Surrogate-model predictions for known or invented materials:

ML-r²SCAN+rVV10 with HSE06 band edges run on tetragonal indium(101)/cubic platinum diarsenide (100) stack (remark: this method failed a lab check) finished: Schottky barrier to the conduction band = 0.31 eV
ML-r2SCAN run on triclinic Nb12V2W4O47 [No. 2] finished: predicted E_g = 2.05 eV
ML-r²SCAN+rVV10 run on Cd2GaAsTe2 [Pmn21] finished: shear modulus of elasticity = 19.4 GPa
ML-r²SCAN+rVV10 run on rhombohedral Sc2SiTe [No. 166] finished: bulk modulus = 74 GPa